hexagonal Zn$_6$Si$_3$Pd$_3$Rh$_4$ (space group P6$_3$mc, #186) by ML-DFT (r2SCAN) => luminous transmittance of a 10 nm thick film 28.8 %